# Estimates from a network trained on simulations for possibly hypothetical materials

Calculations on Ba2SbS4 [P21/m] with ML-r2SCAN+rVV10 yield a bulk modulus B of 32.9 GPa. With ML-r2SCAN+rVV10, we obtain for monolayer α-In2Se3 (octahedral In down) on Au(111) an unrelaxed W_sep of 0.72 J/m2. With ML-r2SCAN and r2SCAN+rVV10, we obtain for monoclinic K3GaO3 [#14] a total (electronic + ionic) dielectric constant of 8.3. With ML-r2SCAN meta-GGA, we obtain for amorphous Ca65Al19Sn16 oxide (remark: a learned potential made the glass) a static dielectric constant of 12.8. With ML-r2SCAN meta-GGA, we obtain for orthorhombic TaS5 [#63] a G of 13.8 GPa. With ML-r2SCAN+rVV10 with HSE06 band edges, we obtain for Te on the Zn site in defect chalcopyrite ZnIn2Te4 (remark: further charges may be stable) an ε(0/-) − E_v of 1.24 eV. With ML-r2SCAN and r2SCAN+rVV10, we obtain for rhombohedral HgIn2O2S2 [#166] a total (electronic + ionic) dielectric constant of 13.8. Calculations on the (11-1) face of monoclinic YTi4Ni [#15] with ML-r2SCAN meta-GGA yield a surface formation energy of 1.71 J/m2. Calculations on Ru2B3 on Ga2AsSb(110) with ML-r2SCAN with HSE06 band edges (remark: this method failed a lab check) yield an n-type barrier height of 0.00 eV. With ML-r2SCAN+rVV10 with HSE06 band edges, we obtain for an InGaSb2 (112) [zincblende (110)]/tetragonal PbTiO3 (210) heterostructure a valence band offset of InGaSb2 with respect to PbTiO3 of 2.08 eV. With ML-r2SCAN+rVV10, we obtain for amorphous Hf26.6Mg6.5La2.9O64 (remark: a learned potential made the glass) a Young's modulus of elasticity of 138 GPa. With ML-r2SCAN+rVV10, we obtain for amorphous indium-germanium-tellurium-selenium (11 at.% In, 44 at.% Ge, 38 at.% Te and 7 at.% Se) (remark: a learned potential made the glass) an energy of formation from the elements of -0.03 eV/atom. Calculations on amorphous Se46Al37Lu17 oxynitride with 29% N with an ML model of a learned potential yield a mass density (ρ) of 4.34 g/cm³. Calculations on amorphous Hf18.2Nb14.3O58.8N8.8 with ML-r2SCAN+rVV10 (remark: a learned potential made the glass) yield a Young's modulus of elasticity of 128 GPa. Calculations on Mg0.0625Cd0.125Zn0.8125O/Al0.0625Ga0.9375N on GaN(10−10) with ML-HSE06 with spin–orbit coupling (remark: this method failed a lab check) yield a conduction band offset of Al0.0625Ga0.9375N with respect to Mg0.0625Cd0.125Zn0.8125O of 0.62 eV. With ML-r2SCAN+rVV10 with HSE06 band edges, we obtain for La-terminated La2SiO5 (010) with an Al (001) overlayer an n-type barrier height of 1.79 eV. With ML-r2SCAN, quasi-harmonic to first order, we obtain for Mg5Zr2Sc10Zn15In3 [P1] an average linear CTE at room temperature (r2SCAN) of 14.3 ppm/°C. With ML-HSE06 with spin–orbit coupling, we obtain for the GaN/In0.0625Al0.25Ga0.6875N heterojunction (substrate: In0.25Ga0.75N(10−10)) (remark: this method failed a lab check) a conduction band offset of In0.0625Al0.25Ga0.6875N with respect to GaN of 0.12 eV. With ML-r2SCAN meta-GGA, we obtain for the (0001) face of trigonal RuGe5O12 [#162] a surface formation energy of 1.36 J/m2. Calculations on amorphous Zr33.3Ca3.3O50.8N12.7 with ML-r2SCAN with HSE06's shift (remark: a learned potential made the glass; this method failed a lab check) yield a predicted optical gap E_opt from Tauc extrapolation of 3.64 eV. With ML-r2SCAN+rVV10 with HSE06 band edges, we obtain for ML BiOCl/PdBi2 (remark: this method failed a lab check) an n-type barrier height of -0.34 eV. With an ML model of the study of a defect (r2SCAN, against HSE06's band edges, with one trapped carrier's self-interaction removed), we obtain for interstitial H in V3Sr9Bi4I4Br8 [C2/m] (remark: further charges may be stable) a defect formation energy at mid-gap under the most favorable growth conditions of 0.85 eV. With ML-HSE06 hybrid DFT, we obtain for cubic Sn3CdTe4 [#221] a predicted band-gap energy of 0.00 eV. With ML-r2SCAN with HSE06 band edges, we obtain for TaV2 on Ge(111) (remark: this method failed a lab check) an n-type barrier height of 0.55 eV. With ML-r2SCAN meta-GGA, we obtain for YAu on AlGaN2(0001) an interface energy per unit area of 0.50 J/m2. With ML-r2SCAN+rVV10, we obtain for the (11-2) face of triclinic Rb2Bi4O7 [#2] an ionization potential of 4.47 eV. Calculations on orthorhombic BeMo3Se4 [#65] (at 300 K) with ML-r2SCAN+rVV10 yield a κ_L (isotopically pure) of 7.0 W m⁻¹ K⁻¹. Calculations on monoclinic RbAuS2 [#3] with ML-HSE06 hybrid DFT yield an optical dielectric constant of 5.11. Calculations on In0.75Al0.25As/InP on Al0.5625Ga0.4375Sb(001) with ML-HSE06 with spin–orbit coupling (remark: this method failed a lab check) yield a conduction band offset of InP with respect to In0.75Al0.25As of 0.16 eV. With ML-r2SCAN meta-GGA, we obtain for amorphous Hf58La42 oxynitride with 39% N (remark: a learned potential made the glass) a static dielectric constant of 24.5. With ML-r2SCAN meta-GGA, we obtain for the (001) face of orthorhombic NbPdPt [#47] a surface formation energy of 2.18 J/m2. Calculations on the (001) face of monoclinic TlHf(SeO4)2 [#5] with ML-r2SCAN meta-GGA yield an ionization potential of 6.92 eV.